Predictions of a model fitted to DFT for real and hypothetical materials:

At the ML-HSE06 hybrid DFT level, Cl at the S position in CuGa2AsS2 (I-4m2) (remark: further charges may be stable) shows a (0/−) acceptor level above the valence band of 1.19 eV.
According to ML-r2SCAN+rVV10 with HSE06 band edges, 1L SnS2 in contact with NbN(100) (remark: this method failed a lab check) has a Schottky barrier height for electrons of 0.23 eV.
At the ML-r2SCAN, without spin-orbit coupling, over all directions level, Ti3Nb10Sn2O35 (titanium niobium tin oxide) (Cc) shows a m_e* of 1.89 m₀.
At the ML-r2SCAN meta-GGA level, the neutral O vacancy in PbGe17O36 (I-4) (O-rich) shows an E_f of 1.88 eV.
At the ML-r2SCAN meta-GGA level, a (10-14)-oriented RbSc(SeO3)2 surface (R-3) (from the bulk band edges) shows an ionization potential (IP) of 6.37 eV.
At the ML-r2SCAN meta-GGA level, Ba7TaCoPd21 intermetallic (P3) shows an estimated band gap of 0.00 eV.
According to ML-r2SCAN meta-GGA, Y5ScAs6 (yttrium scandium arsenide) (C2/m) has an estimated band gap of 0.00 eV.
At the ML-r2SCAN with hybrid band edges level, amorphous Si0.8B0.2O1.9 on InP (remark: a learned potential made the glass; this method failed a lab check) shows an electron barrier height of 4.63 eV.
At the ML-r2SCAN+rVV10 level, Li2Sc3AgSe6 (lithium scandium silver selenide) (P-1) (at T = 300 K) shows a lattice contribution to thermal conductivity in the isotopically pure limit of 1.23 W/(m·K).
At the ML-r2SCAN meta-GGA level, an amorphous SiO2/HfO2 gate stack with 75% Nd–25% Ti oxide dipole layer (remark: a learned potential made the glass; this method failed a lab check; the HfO2 is largely crystalline) shows a change in threshold voltage of -0.431 V.
According to ML-r2SCAN meta-GGA, KRhIO6 (P312) has a high-frequency dielectric constant ε_∞ (r2SCAN) of 4.47.
At the ML-r2SCAN+rVV10 level, Tl2AuI (thallium gold iodide) (Cmcm) shows a m_e* of 0.29 m₀.
According to ML-r2SCAN meta-GGA, K5Na2ScGe2O19 (Cmmm) has a m_e* of 2.25 m₀.
According to ML-r2SCAN+rVV10, non-crystalline 75HfO2–18MgO–7SiO2 (mol%) (remark: a learned potential made the glass) has an energy of formation ΔE_f of -3.58 eV atom⁻¹.
At the ML-r2SCAN+rVV10 level, a (10-10)-oriented LiVAs2S6 surface (P-31c) shows a surface formation energy of 0.31 J/m2.
According to ML-r2SCAN meta-GGA, the (211) face of TaRh2Au intermetallic (P4/mmm) has a surface formation energy of 2.23 J/m2.